ML-DFT-r2SCAN predicts that the NiSi<sub>2</sub>/InGaP<sub>2</sub> (001) metal-semiconductor junction has a specific interfacial energy of 0.66 J m⁻².